Properties predicted by machine learning for materials that may not exist

With ML-r²SCAN, we obtain for intermetallic Sc$_{2}$Mg$_{4}$PdAu (space group Amm2) a plasma energy ħω_p of 3.76 eV.
Calculations on 1L PdSe$_{2}$ in contact with Al(111) with ML-r2SCAN+rVV10 yield an unrelaxed work of adhesion of 2.28 J/m^2.
Calculations on the samarium titanium oxide Sm$_{4}$Ti$_{3}$O$_{12}$ (space group R$\bar{3}$) with ML-r2SCAN, quasi-harmonic to first order yield a mean linear thermal expansion coefficient at 300 K from r2SCAN of 10.3 ppm/°C.
Calculations on InP/In0.1875Al0.8125As on In0.625Al0.375As(001) with ML-HSE06+SOC (remark: this method failed a lab check) yield a conduction band discontinuity ΔE$_{c}$ (positive if higher in In$_{0.1875}$Al$_{0.8125}$As) of 0.47 eV.
Calculations on intermetallic Ba$_{3}$Sc$_{2}$Bi$_{4}$ (space group C2/m) with ML-r2SCAN+rVV10 yield a m$_{e}$* of 1.70 m_0.
Calculations on Ni9Sn2S (space group P42/mmc) with ML-r²SCAN yield a plasma energy ħω_p of 2.31 eV.
With ML-r²SCAN, we obtain for the (211) surface of Pt3Ag (space group Pm-3n) a surface energy per unit area of 1.62 J/m^2.
With ML-r2SCAN with HSE06 band edges, we obtain for Si on P's site in KBePO4 (space group Pna21) (remark: further charges may be stable) an acceptor ionization energy (0/1-) of 2.34 eV.
Calculations on BePd/Ga$_{2}$AsP(110) with ML-r²SCAN yield an interface energy E$_{int}$ of 0.95 J/m^2.
Calculations on Ru$_{3}$Zr on top of a-SiO$_{2}$ with ML-r²SCAN (remark: a learned potential made the glass) yield an unrelaxed W$_{sep}$ of 1.69 J/m^2.
With ML-HSE06, we obtain for the (001) facet of calcium molybdenum oxide Ca$_{2}$MoO$_{5}$ (space group C2) (from the bulk band edges) an IP of 6.16 eV.
Calculations on Fe(110) on OsB2(210) (ruthenium diboride structure) with ML-r2SCAN+rVV10 (remark: this method failed a lab check) yield a W$_{sep}$ of 4.12 J/m^2.
With ML-HSE06, we obtain for CsRbH$_{16}$N$_{6}$ (space group Fddd) a high-frequency dielectric constant ε$_{∞}$ of 2.41.
With ML-r²SCAN, we obtain for amorphous 49.1Ta$_{2}$O$_{5}$–32.7Al$_{2}$O$_{3}$–18.2SiO$_{2}$ (mol%) (remark: a learned potential made the glass) a formation energy of -2.99 eV per atom.
With ML-r²SCAN, we obtain for the (103) facet of copper aluminum hafnium sulfide CuAlHfS$_{4}$ (space group Imma) (from the bulk band edges) an IP of 5.56 eV.
Calculations on the lanthanum platinum oxide La$_{2}$PtO$_{4}$ (space group I4/mmm) with ML-HSE06 yield a predicted band-gap energy of 0.54 eV.
With ML-r²SCAN, we obtain for intermetallic Ca$_{3}$Cu$_{2}$Zn (space group Cmcm) a predicted band-gap energy of 0.00 eV.
With ML-r2SCAN+rVV10 with HSE06 band edges, we obtain for monolayer PtTe2 on Ni(100) (remark: this method failed a lab check) an n-SBH of 0.99 eV.
Calculations on F on O's site in CaMoO4 (space group I41/a) with ML-r2SCAN with HSE06 band edges (remark: further charges may be stable) yield a transition level ε(1+/0) measured from the VBM of 3.57 eV.
Calculations on AuSb2 on AlGaN2(000-1) with ML-r²SCAN yield an interface energy E$_{int}$ of 1.94 J/m^2.
With ML-r2SCAN+rVV10 with HSE06 band edges, we obtain for a Ba(110)/rock salt-structured NaCl(001) stack an n-SBH of 0.87 eV.
With ML-r²SCAN, we obtain for Ca$_{3}$Si$_{9}$B$_{36}$C (space group R3m) (remark: without LO-TO splitting) a highest optical phonon frequency at Γ of 1057 cm^-1.
With ML-HSE06, we obtain for O$_\text{i}$ in C$_{8}$H$_{9}$NO (space group P$\bar{1}$) (remark: further charges may be stable) a transition level ε(1+/0) measured from the VBM of 0.43 eV.
Calculations on In on S's site in InGeS (space group R-3m) with ML-r2SCAN with HSE06 band edges (remark: further charges may be stable) yield a transition level ε(1+/0) measured from the VBM of 0.47 eV.